Surrogate-model predictions

A complex of Be at a site normally held by Al and Fe at an interstitial site at nearest-neighbour separation in wurtzite AlN [P63mc] was studied in ML-HSE06, where its binding energy, neutral complex from neutral partners equals 3.71 eV.

Within ML-predicted HSE06, the V_In-Ni_i pair in bixbyite In2O3 is found to have a complex binding energy for total charge +1 of 2.64 eV.

Na occupying one Zr site and As on the Zr sublattice side by side in monoclinic ZrO2 [P21/c] was studied in surrogate HSE06 (remark: shallow levels aren't counted), where its -4/-6 ionization level above the VBM equals 5.16 eV.

A nearest-neighbor pair of a Li atom at an interstitial site and interstitial C in 4H-SiC was studied in surrogate HSE06 (remark: shallow levels aren't counted), where its transition level above valence band (+2/+1) equals 0.75 eV.